ML-r2SCAN+rVV10 predicts that a-Ta₂O₅-Bi₂O₃ (molar ratio 63:37) (remark: a learned potential made the glass) has a ΔE_form of -2.55 eV/atom. ML-r2SCAN+rVV10 predicts that a-Ta₅₂S₄₈ (remark: a learned potential made the glass) has a ΔE_form of -0.76 eV/atom.